crystal, symmetry, system, theory, remark, result
ML MoSe2 in contact with NbN (100), -, -, ML-r2SCAN+rVV10, -, unrelaxed work of separation 1.05 J/m²
CaScSn, "I4_1/amd, No. 141", -, ML-DFT-r2SCAN, -, bulk modulus 49.9 GPa
CsAlH4, "I4_1/a, No. 88", "(001) slab, from the bulk band edges", ML-DFT-r2SCAN, -, ionization potential 6.04 eV
Cu (001) bonded to Li2O (111) (antifluorite structure), -, -, ML-r2SCAN+rVV10 with HSE06 band edges, -, electron barrier 4.61 eV
C14H13AgF6Gd5P, "P-1, No. 2", -, ML-r2SCAN+rVV10, -, hole mass 4.6 m_e
Mo in the Ni matrix (T = 500 K), -, -, ML-DFT-r2SCAN, -, free energy of segregation to grain boundaries -0.28 eV
In2OF4, Cc, (111) surface, ML-DFT-PBEsol, -, surface energy 0.56 J/m2
Eu2AgZn, "P4/mmm, No. 123", (110) slab, ML-r2SCAN+rVV10, -, surface energy 0.84 J/m2
Sr7HgO8, Fm-3m, -, ML-DFT-r2SCAN, -, predicted band gap 1.97 eV
"amorphous ZrO2–HfO2–BaO (77 mol% ZrO2, 15 mol% HfO2, 8 mol% BaO)", -, -, ML-r2SCAN with HSE06's shift, a learned potential made the glass; this method failed a lab check, predicted Tauc gap 5.16 eV
LuTlI3F3, R-3c, (11-20) surface, ML-DFT-r2SCAN, -, ionization potential 6.66 eV
SrBe7Cd4S12, "Fdd2, No. 43", T = 300 K, ML-DFT-r2SCAN, -, isotopically pure lattice thermal conductivity 3.12 W/(m K)